ML estimates (not first-principles results):

When chlorine substituting for oxygen in NaPbB5O9 (space group P2_1/c) (optimal growth conditions for forming the defect) is calculated with ML-r2SCAN with HSE06 band edges (remark: further charges may be stable), the midgap formation energy is 1.54 eV.

We ran ML-r2SCAN on Ba2MoSe5 (space group Pna21) and found that its orientation-averaged linear expansion coefficient α(300 K) is 19.4 10⁻⁶/K.

When C12H32Cl2SrO4S6 (space group P-1) is calculated with ML-r2SCAN+rVV10, the heat of formation is -0.41 eV/atom.

We ran ML-r2SCAN on the (21-30) Hf2V3Re surface (space group P6_3/mmc) and found that its electron work function is 3.68 eV.

When MnAs2 (space group I4_122) is calculated with ML-r2SCAN, the hole effective mass is 0.80 m_0.

When the (114) surface of ZrAlGa3 (space group I-4m2) is calculated with an ML model of the study of adsorption in HSE06 (starting from r2SCAN's structures), the HSE06 adsorption energy of S is -1.80 eV.

When amorphous Si47Fe38Al15 oxide is calculated with ML-r2SCAN+rVV10 (remark: a learned potential made the glass), the formation energy per atom is -2.73 eV/atom.

We ran ML-r2SCAN+rVV10 on Mg2Ge2As3P (space group C2) and found that its hole effective mass is 0.39 m_0.

We ran ML-r2SCAN on thorium molybdate (ThMo2O8) (space group P-3m1) and found that its ion-clamped dielectric constant (r²SCAN) is 3.44.

We ran ML-r2SCAN on a neutral Hf vacancy in HfB4 (space group P4/mbm) (Hf-rich) and found that its energy of formation is 2.41 eV.

We ran ML-r2SCAN on In2Si5SeS10 (space group P2_1/c) (for T = 300 K) and found that its lattice thermal conductivity κl in the absence of isotopic disorder is 0.69 W m-1 K-1.

We ran ML-HSE06 on the (20-1) Ba2SiSb6 surface (space group C2/c) (from the bulk band edges) and found that its ionization potential (IP) is 4.04 eV.

We ran ML-r2SCAN on amorphous Si16.4Al12.8Sr10.8O53.9N6 (remark: a learned potential made the glass) and found that its formation energy per atom is -2.92 eV/atom.

When a radium-on-zinc antisite in MgRaZn2Te4 (space group I-42m) (optimal growth conditions for forming the defect) is calculated with ML-r2SCAN+rVV10 with HSE06 band edges (remark: further charges may be stable), the midgap formation energy is 1.72 eV.

We ran ML-r2SCAN+U on Na2WTe4O12 (space group C2/c) and found that its high-frequency dielectric constant ε∞ is 4.13.

When the (001) Ca2Ni2Cu surface (space group Cmce) is calculated with ML-r2SCAN+rVV10, the specific surface energy is 1.18 J/m^2.

When TiSi3WO11 (space group I4_1/a) is calculated with ML-PBE0, the heat of formation is -2.74 eV/atom.

We ran ML-r2SCAN+rVV10 on BaMn3S4 (space group Pa-3) and found that its modulus of elasticity in shear is 22.5 GPa.

When In0.75Ga0.25As/In0.0625Al0.625Ga0.3125As0.875Sb0.125 on AlAs0.3125Sb0.6875(001) is calculated with ML-HSE06+SOC (remark: this method failed a lab check), the band offset CBM(In0.0625Al0.625Ga0.3125As0.875Sb0.125) − CBM(In0.75Ga0.25As) is 0.85 eV.

When Be15Ga16HgP32 (space group P-4) is calculated with ML-HSE06, the heat of formation is -0.41 eV/atom.

We ran ML-r2SCAN+U on PbMnO(BO3) (space group Pnma) (for T = 300 K) and found that its lattice thermal conductivity κl in the absence of isotopic disorder is 2.62 W m-1 K-1.

When NaLi2F3 (space group P63) is calculated with ML-r2SCAN+rVV10, the estimated VBM–CBM gap is 7.68 eV.

We ran ML-r2SCAN+rVV10 on Im-3m Na (100) on I4/mmm Ca4Bi2O (001) (remark: this method failed a lab check) and found that its interfacial work of separation is 0.46 J/m^2.

We ran ML-r2SCAN on NaLi2ErO3 (space group P21/c) and found that its heat of formation is -2.60 eV/atom.

We ran ML-r2SCAN on TlAu4Se3 (space group P42/mmc) and found that its modulus of elasticity in shear is 8.1 GPa.

When the Li–Y antisite pair in Li3DyY2Si2O10 (space group P2_1/c) (charge: 0) is calculated with ML-r2SCAN, the close anti-site pair energy is 1.68 eV.

We ran ML-r2SCAN with HSE06 band edges on N on O's site in Y2O2(O2) (space group C2/m) (remark: further charges may be stable) and found that its acceptor level (0/-) above Ev is 2.76 eV.

When LaCoSe2 (space group Cm) is calculated with ML-r2SCAN and r2SCAN+rVV10, the low-frequency dielectric constant is 23.0.

When a film of P-3m1 Mg3Sb2 (0001) on Fd-3m Ge (111) is calculated with ML-r2SCAN+rVV10 with HSE06 band edges, the band offset VBM(Mg3Sb2) − VBM(Ge) is -0.30 eV.

When the (01-15) Hf4BTe3 surface (space group R-3m) is calculated with an ML model of the study of adsorption in HSE06+D4 (starting from r2SCAN's structures), the HSE06-D4 Ead of O is -2.36 eV.

When BaB3C2N (space group Amm2) is calculated with ML-r2SCAN, the modulus of elasticity in shear is 69 GPa.

We ran ML-r2SCAN on amorphous Si71Ta29 oxynitride with 37% N (remark: a learned potential made the glass) and found that its formation energy per atom is -2.12 eV/atom.